compound  method  remark  formation energy E_f [eV per atom]
glassy gallium-germanium-arsenic-tellurium (9 at.% Ga, 13 at.% Ge, 37 at.% As and 41 at.% Te)  ML-r2SCAN+D3  a learned potential made the glass  0.0
amorphous Sb77In14Sc9 oxynitride with 22% N  ML-r²SCAN  a learned potential made the glass  -1.5
glassy gallium-antimony-tellurium-selenium (20 at.% Ga, 13 at.% Sb, 26 at.% Te and 41 at.% Se)  ML-r2SCAN+D3  a learned potential made the glass  -0.3
amorphous Sb83Ti9Ga8 oxide  ML-r²SCAN  a learned potential made the glass  -1.9
glassy silicon-arsenic-antimony-tellurium (13 at.% Si, 6 at.% As, 36 at.% Sb and 45 at.% Te)  ML-r2SCAN+D3  a learned potential made the glass  0.0
amorphous La56Sr23Si21 oxide  ML-r²SCAN  a learned potential made the glass  -3.4
glassy Si22.1Al16O48.8N13  ML-r²SCAN  a learned potential made the glass  -2.5
glassy Si22.8La9.1Ti1.8Al1.4O64.9  ML-r²SCAN  a learned potential made the glass  -3.2
glassy germanium-silicon-arsenic-selenium (2 at.% Ge, 8 at.% Si, 61 at.% As and 29 at.% Se)  ML-r2SCAN+D3  a learned potential made the glass  0.0
amorphous Sc58Si42 oxynitride with 7% N  ML-r²SCAN  a learned potential made the glass  -3.2
amorphous Si91Ta6Sr3 oxide  ML-r²SCAN  a learned potential made the glass  -2.9
amorphous As44Mg44Ti12 oxide  ML-r²SCAN  a learned potential made the glass  -2.5